Output of a DFT surrogate for known or invented materials.

Crystal  Functional  Result
junction between CdSe and AlGaSb (Al fraction 0.1875) on GaSb(001)  ML-HSE06 with spin–orbit coupling  predicted energy gap of CdSe 1.32 eV
In0.1875Al0.8125As0.5P0.5/GaAs0.875P0.125 on GaAs(110)  ML-HSE06 with spin–orbit coupling  predicted energy gap of In0.1875Al0.8125As0.5P0.5 2.06 eV
junction between ZnCdS (Zn fraction 0.25) and ZnMgSe (Zn fraction 0.8125) on Si0.5Ge0.5(001)  ML-HSE06 with spin–orbit coupling  predicted energy gap of Zn0.25Cd0.75S 2.21 eV
CdS0.5625Te0.4375/InAs on GaSb(001)  ML-HSE06 with spin–orbit coupling  predicted energy gap of CdS0.5625Te0.4375 1.31 eV
junction between GaAs and GaAsSb (Sb fraction 0.625) on GaAs0.5Sb0.5(001)  ML-HSE06 with spin–orbit coupling  predicted energy gap of GaAs 0.66 eV
junction between MgSTe (Te fraction 0.125) and In0.6875Ga0.3125As0.125P0.875 on GaSb(001)  ML-HSE06 with spin–orbit coupling  predicted energy gap of MgS0.875Te0.125 2.76 eV
Hg0.1875Zn0.8125Se/In0.5Ga0.5P on Ge(110)  ML-HSE06 with spin–orbit coupling  predicted energy gap of Hg0.1875Zn0.8125Se 1.67 eV
junction between InGaAs (In fraction 0.5) and AlGaAs (Al fraction 0.25) on Al0.25Ga0.75As(001)  ML-HSE06 with spin–orbit coupling  predicted energy gap of In0.5Ga0.5As 0.76 eV
junction between AlGaAs (Al fraction 0.1875) and SiGe (Ge fraction 0.28125) on AlAs0.8125P0.1875(110)  ML-HSE06 with spin–orbit coupling  predicted energy gap of Al0.1875Ga0.8125As 1.54 eV
In0.8125Ga0.1875As/MgS0.4375Se0.5625 on GaAs(001)  ML-HSE06 with spin–orbit coupling  predicted energy gap of In0.8125Ga0.1875As 0.455 eV
junction between GaAsSb (Sb fraction 0.875) and GaAsSb (Sb fraction 0.5) on InP(001)  ML-HSE06 with spin–orbit coupling  predicted energy gap of GaAs0.125Sb0.875 0.64 eV
junction between AlGaSb (Al fraction 0.125) and In0.375Al0.625As0.9375P0.0625 on GaAs(001)  ML-HSE06 with spin–orbit coupling  predicted energy gap of Al0.125Ga0.875Sb 0.499 eV
junction between Hg0.3125Mg0.6875S0.625Te0.375 and AlAsSb (Sb fraction 0.875) on In0.8125Al0.1875As(001)  ML-HSE06 with spin–orbit coupling  predicted energy gap of Hg0.3125Mg0.6875S0.625Te0.375 1.61 eV
junction between InGaAs (In fraction 0.8125) and Hg0.375Mg0.625S0.9375Se0.0625 on InP(001)  ML-HSE06 with spin–orbit coupling  predicted energy gap of In0.8125Ga0.1875As 0.427 eV
junction between InGaAs (In fraction 0.75) and Hg0.25Cd0.1875Mg0.5625S on InP(001)  ML-HSE06 with spin–orbit coupling  predicted energy gap of In0.75Ga0.25As 0.453 eV
In0.3125Ga0.6875P/Al0.8125Ga0.1875As0.125P0.875 on GaAs(110)  ML-HSE06 with spin–orbit coupling  predicted energy gap of In0.3125Ga0.6875P 1.92 eV
junction between InGaAs (In fraction 0.5625) and In0.125Al0.875As0.25P0.75 on GaAs(110)  ML-HSE06 with spin–orbit coupling  predicted energy gap of In0.5625Ga0.4375As 0.69 eV
junction between AlGaAs (Al fraction 0.125) and AlPSb (Sb fraction 0.1875) on GaAs(001)  ML-HSE06 with spin–orbit coupling  predicted energy gap of Al0.125Ga0.875As 1.44 eV
junction between In0.125Al0.875As0.0625P0.125Sb0.8125 and GaSb on AlAs0.5Sb0.5(001)  ML-HSE06 with spin–orbit coupling  predicted energy gap of In0.125Al0.875As0.0625P0.125Sb0.8125 1.21 eV
junction between GaAsSb (Sb fraction 0.8125) and AlGaSb (Al fraction 0.75) on InAs(110)  ML-HSE06 with spin–orbit coupling  predicted energy gap of GaAs0.1875Sb0.8125 0.397 eV
junction between In0.625Ga0.375As0.25P0.75 and InAlP (In fraction 0.9375) on GaAs(110)  ML-HSE06 with spin–orbit coupling  predicted energy gap of In0.625Ga0.375As0.25P0.75 1.44 eV
junction between In0.125Al0.1875Ga0.6875Sb and HgCdS (Hg fraction 0.1875) on InAs(110)  ML-HSE06 with spin–orbit coupling  predicted energy gap of In0.125Al0.1875Ga0.6875Sb 0.75 eV
junction between InAlAs (In fraction 0.6875) and InGaSb (In fraction 0.3125) on In0.625Ga0.375As(001)  ML-HSE06 with spin–orbit coupling  predicted energy gap of In0.6875Al0.3125As 1.00 eV
junction between Al0.4375Ga0.5625As0.4375P0.5625 and In0.625Al0.3125Ga0.0625As0.6875P0.3125 on In0.3125Al0.6875P(001)  ML-HSE06 with spin–orbit coupling  predicted energy gap of Al0.4375Ga0.5625As0.4375P0.5625 1.95 eV